Machine-learning estimates (not first-principles results).

* Ru4Ta5 (space group P-3m1, no. 164): ML-r2SCAN bulk modulus 257 GPa
* In0.9375Ga0.0625As/Zn0.5625Cd0.4375S0.625Se0.375 on InP(001): ML-HSE06 + SOC (remark: this method failed a lab check) hole barrier from the first layer into the second 1.1 eV
* Ga8Ge3Se2S12 (space group Cccm): ML-r2SCAN bulk modulus 27 GPa
* MoCuS2 (space group R3m, no. 160): ML-r2SCAN mean electron effective mass 1.0 m_e